Surrogate-model predictions

surrogate r²SCAN+rVV10 run on Nb3Te(100)/Ni3Si(100) finished: W_sep = 4.3 J/m2
surrogate r²SCAN+rVV10 run on CrB(021)/La4Ti3O12(0001) (remark: this method failed a lab check: work of separation) finished: W_sep = 2.28 J/m2
surrogate r²SCAN+rVV10 run on Mo3Ge(100)/K2UO4(001) (remark: this method failed a lab check: work of separation) finished: W_sep = 1.18 J/m2
surrogate r²SCAN+rVV10 run on Fd-3m SrPd2(110) on Pnnm Pd2B(101) finished: W_sep = 2.88 J/m2
surrogate r²SCAN+rVV10 run on Ta2Ni(211)/V2AlC(0001) finished: W_sep = 5.36 J/m2
surrogate r²SCAN+rVV10 run on ScSi(010)/Ti5Te4(110) finished: W_sep = 1.3 J/m2
surrogate r²SCAN+rVV10 run on Si-ended CoSi(111) with a TiN(001) overlayer (remark: this method has passed no lab check, and failed one on pairs that react) finished: W_sep = 1.88 J/m2
surrogate r²SCAN+rVV10 run on Hf5Te4(110)/cubic TaN(100) finished: W_sep = 1.39 J/m2
surrogate r²SCAN+rVV10 run on Cmc21 Ge2ON2(100) on C2/c BiO2(100) finished: W_sep = 0.6 J/m2
surrogate r²SCAN+rVV10 run on Bi2Al4O9(010)/ZnAl2O4(110) finished: W_sep = 1.07 J/m2
surrogate r²SCAN+rVV10 run on TiAl3(101)/Cu2ZnSiS4(010) (remark: this method failed a lab check: work of separation) finished: W_sep = 1.5 J/m2
surrogate r²SCAN+rVV10 run on Pnnm NiSb2(010) on Fm-3m Li2S(111) (remark: this method failed a lab check: work of separation) finished: W_sep = 0.33 J/m2
surrogate r²SCAN+rVV10 run on P6/mmm ThIr5(10-10) on I4/mcm TlInSe2(211) (remark: this method failed a lab check: work of separation) finished: W_sep = 2.21 J/m2
surrogate r²SCAN+rVV10 run on Co2MnSi(110)/SrRuO3(100) finished: W_sep = 2.54 J/m2
surrogate r²SCAN+rVV10 run on Cu3NbSe4(100)/Cu3VSe4(100) finished: W_sep = 1.26 J/m2
surrogate r²SCAN+rVV10 run on HfGe2(010)/BiCuS2(100) (remark: this method failed a lab check: work of separation) finished: W_sep = 1.88 J/m2